Approximate values from a learned model for possibly hypothetical materials (not calculations):

NiZn/6H-SiC (0001) Schottky contact / ML-r2SCAN with HSE06 band edges (remark: this method failed a lab check) / n-type barrier height 1.1 eV